Estimates from a network trained on simulations for possibly hypothetical materials (not simulated directly).

NbRh on GaN (000-1) by ML-r2SCAN with HSE06 band edges (remark: this method failed a lab check) => Ec − EF at the interface 0.60 eV
Ge22BPO48 (C2, No. 5) by ML-DFT (r2SCAN) => bulk modulus 48.6 GPa
GeAl3 (I4/mmm) by ML-DFT (r2SCAN) => αV/3 at room temperature 20.6 ppm/K
BaCa2LaTe4 (Ibam) by ML-r2SCAN+rVV10 => ΔEf -1.88 eV/atom
Al0.9375Ga0.0625As0.625P0.375/In0.625Ga0.375As0.0625P0.9375 heterojunction grown on GaP(001) by ML-HSE06 with spin–orbit coupling (remark: this method failed a lab check) => conduction-band offset (second layer minus the first layer) 0.21 eV
CrPt6Zn (P4/mmm, No. 123) by ML-DFT (r2SCAN) => bulk modulus 239 GPa
(130)-oriented Ca2GaAlO5 surface (Pnma, No. 62) by ML-DFT (r2SCAN) => surface energy γ 1.45 J/m2
crystalline TaWN2 on ZrO2 by ML-DFT (r2SCAN) (remark: a learned potential made the glass) => rigid work of separation 1.37 J/m2
La3Ge (P63/mmc, No. 194) by ML-DFT (r2SCAN) => bulk modulus 38.9 GPa
non-crystalline Ti0.64Hf0.36Ox by ML-r2SCAN with HSE06's shift (remark: a learned potential made the glass; this method failed a lab check) => predicted E_Tauc 4.12 eV
single-layer GaS/NbN (100) by ML-r2SCAN+rVV10 with HSE06 band edges (remark: this method failed a lab check) => Ec − EF at the interface 0.33 eV
HfRh3 on InP (001) by ML-DFT (r2SCAN) => γ_int -0.15 J/m2
La2Rh4Ge3As (P-4m2, No. 115) by ML-DFT (r2SCAN) => shear modulus 51 GPa
SnZnP4 (P41, No. 76) by ML-HSEsol => ΔEf -0.13 eV/atom
(011)-oriented CaAl2Te4 surface (Cccm, No. 66) by ML-DFT (r2SCAN) => E_vac − E_VBM 5.96 eV
Sr3LaCoN5 (I4/m, No. 87) by ML-DD-RSH-CAM => predicted energy gap 1.27 eV
Ti3Ga on 4H-SiC (0001) by ML-r2SCAN with HSE06 band edges (remark: this method failed a lab check) => Ec − EF at the interface 0.96 eV
single-layer WSSe (S side down)/RuAl (110) by ML-r2SCAN+rVV10 => unrelaxed W_sep 1.39 J/m2
Cs3K3Ba4Ta2O12 (C2/m), neutral K vacancy, K-rich by ML-r2SCAN+rVV10 => energy of formation 2.85 eV
Sr2LaTaO6 (Pc), at 300 K by ML-DFT (r2SCAN) => kL (no isotope scattering) 1.49 W m-1 K-1
Ag3CuSe2 (Ibam, No. 72) by ML-DFT (r2SCAN) => me* 0.28 m0
non-crystalline C0.94Hf0.03N0.03 (mass density 3.162 g cm⁻³) by ML-r2SCAN+rVV10 (remark: a learned potential made the glass) => elastic modulus 677 GPa
CaGeO3/LaAlO3 heterojunction grown on NdGaO3(001) by an ML model of a dielectric-dependent hybrid with spin–orbit coupling (remark: this method failed a lab check) => conduction-band offset (second layer minus the first layer) 1.73 eV
CdSe (110) (F-43m)/SrSb2O6 (11-20) (P-31m) junction by ML-r2SCAN+rVV10 with HSE06 band edges => valence-band offset (film minus the substrate) 2.59 eV